Machine-learning estimates, not calculations

{"formula": "orthorhombic Cu₂SnTe₃ (121)/orthorhombic ZrSi (001) stack", "xc": "surrogate r2SCAN+rVV10", "work of separation per unit area [J/m2]": 1.64}
{"formula": "bcc V (110)/bcc Cs (110) stack", "xc": "surrogate r2SCAN+rVV10", "work of separation per unit area [J/m2]": 0.84}
{"formula": "trigonal TiTe₂ (0001)/γ′-Cu₃Al (001) stack", "xc": "surrogate r2SCAN+rVV10", "work of separation per unit area [J/m2]": 0.93}
{"formula": "hexagonal Zr₅Si₃ (0001)/hexagonal LaCu₂ (101̄1) stack", "xc": "surrogate r2SCAN+rVV10", "work of separation per unit area [J/m2]": 2.58}
{"formula": "tetragonal Pt₃Ge (101)/L12 NbRh₃ (111) stack", "xc": "surrogate r2SCAN+rVV10", "work of separation per unit area [J/m2]": 4.47}
{"formula": "α-ThSiO₄ (100)/cubic GaAs (110) stack", "xc": "surrogate r2SCAN+rVV10", "work of separation per unit area [J/m2]": 0.53}
{"formula": "ZrSi2-type HfGe₂ (010)/hexagonal NbB₂ (112̄0) stack", "xc": "surrogate r2SCAN+rVV10", "work of separation per unit area [J/m2]": 3.21}
{"formula": "monoclinic Sr₂Ru₃O₁₀ (100)/fcc Al (110) stack", "xc": "surrogate r2SCAN+rVV10", "work of separation per unit area [J/m2]": 2.68}
{"formula": "F-43m BeS(110) on I-42d CuBS2(101)", "xc": "surrogate r2SCAN+rVV10", "work of separation per unit area [J/m2]": 0.59}
{"formula": "IrO₂ (101) covered by NiAl (110)", "xc": "surrogate r2SCAN+rVV10", "remark": "this method has passed no lab check, and failed one on pairs that react", "interface separation energy [J/m2]": 3.43}
{"formula": "tetragonal Ta₂Se (001)/fcc Pt (111) stack", "xc": "surrogate r2SCAN+rVV10", "work of separation per unit area [J/m2]": 1.51}
{"formula": "R-3c InBO3(10-14) on R-3 CaMgC2O6(10-14)", "xc": "surrogate r2SCAN+rVV10", "work of separation per unit area [J/m2]": 1.63}
{"formula": "monoclinic MoO₂ (010)/trigonal MgCl₂ (0001) stack", "xc": "surrogate r2SCAN+rVV10", "remark": "this method failed a lab check: work of separation", "work of separation per unit area [J/m2]": 0.17}
{"formula": "tetragonal AlGaAs₂ (100) [zincblende (110)]/cubic SiC₂N₄ (110) stack", "xc": "surrogate r2SCAN+rVV10", "work of separation per unit area [J/m2]": 0.55}
{"formula": "hexagonal AuSn (101̄0)/monoclinic Ta₂Te₃ (201̄) stack", "xc": "surrogate r2SCAN+rVV10", "work of separation per unit area [J/m2]": 0.5}
{"formula": "Cmcm LaRh(010) on P42/mnm Ti2N(110)", "xc": "surrogate r2SCAN+rVV10", "work of separation per unit area [J/m2]": 2.42}
{"formula": "P6/mmm ZrB2(10-11) on P63/mcm Ti5Si3(10-11)", "xc": "surrogate r2SCAN+rVV10", "work of separation per unit area [J/m2]": 3.61}
{"formula": "ReB₂ (112̄0) covered by CoAl (110)", "xc": "surrogate r2SCAN+rVV10", "remark": "this method has passed no lab check, and failed one on pairs that react", "interface separation energy [J/m2]": 4.49}
{"formula": "cubic Ir₃Ge₇ (110)/tetragonal Ni₃P (110) stack", "xc": "surrogate r2SCAN+rVV10", "work of separation per unit area [J/m2]": 2.3}
{"formula": "orthorhombic Zr₂Se (010)/cubic Sc₃InN (110) stack", "xc": "surrogate r2SCAN+rVV10", "work of separation per unit area [J/m2]": 1.93}
{"formula": "AlPO₄ (101̄2) covered by Re (0001)", "xc": "surrogate r2SCAN+rVV10", "remark": "this method failed a lab check: a work of adhesion's change between two substrates", "interface separation energy [J/m2]": 1.02}
{"formula": "cubic LaSb (100)/cubic RhSi (100) stack", "xc": "surrogate r2SCAN+rVV10", "work of separation per unit area [J/m2]": 2.09}
{"formula": "C15 MgCu₂ (110)/monoclinic As₂S₃ (010) stack", "xc": "surrogate r2SCAN+rVV10", "remark": "this method failed a lab check: work of separation", "work of separation per unit area [J/m2]": 1.41}
{"formula": "tetragonal NbAs (103)/monoclinic In₂Ge₂O₇ (110) stack", "xc": "surrogate r2SCAN+rVV10", "remark": "this method failed a lab check: work of separation", "work of separation per unit area [J/m2]": 1.24}
{"formula": "rhombohedral BaSnF₆ (011̄2)/monoclinic MgWO₄ (110) stack", "xc": "surrogate r2SCAN+rVV10", "work of separation per unit area [J/m2]": 1.33}
{"formula": "tetragonal Ba₃TiS₅ (001)/cubic ZnGa₂O₄ (100) stack", "xc": "surrogate r2SCAN+rVV10", "work of separation per unit area [J/m2]": 1.76}
{"formula": "monoclinic Ni₃Sn₄ (100)/aragonite-type LaBO₃ (101) stack", "xc": "surrogate r2SCAN+rVV10", "remark": "this method failed a lab check: work of separation", "work of separation per unit area [J/m2]": 0.96}
{"formula": "cubic AlP (110)/cubic SrN₂O₆ (110) stack", "xc": "surrogate r2SCAN+rVV10", "work of separation per unit area [J/m2]": 0.58}
{"formula": "Fd-3m Lu2Ti2O7(110) on F-43m CdS(110)", "xc": "surrogate r2SCAN+rVV10", "work of separation per unit area [J/m2]": 0.53}
{"formula": "cubic AgBr (100)/orthorhombic SrHfO₃ (101) stack", "xc": "surrogate r2SCAN+rVV10", "work of separation per unit area [J/m2]": 1}
{"formula": "P4/mmm CoPt(100) on I-42d CdSiAs2(110)", "xc": "surrogate r2SCAN+rVV10", "remark": "this method failed a lab check: work of separation", "work of separation per unit area [J/m2]": 2.5}
{"formula": "orthorhombic Cr₃C₂ (001)/defect chalcopyrite ZnIn₂Te₄ (100) stack", "xc": "surrogate r2SCAN+rVV10", "remark": "this method failed a lab check: work of separation", "work of separation per unit area [J/m2]": 1.84}